1. HfB2O5 [Pbcn], Hf migration by the vacancy mechanism, charge: 3, path: the easiest: ML-HSE06 on a learned potential's paths migration barrier 2.65 eV
2. YSbAs [P63/mmc], migration of the arsenic interstitial, path: the easiest: ML-r2SCAN+rVV10 on a learned potential's paths migration barrier 0.45 eV
3. Cd3MoN4 [Pmn21], migration of the cadmium interstitial, ion charge: 2, path: the easiest: ML-HSE06 on a learned potential's paths migration barrier 0.24 eV
4. Pd4Zr3TiO12 [I4mm], Pd migration by the vacancy mechanism, charge: 2, path: the easiest: ML-HSE06 on a learned potential's paths migration barrier 1.73 eV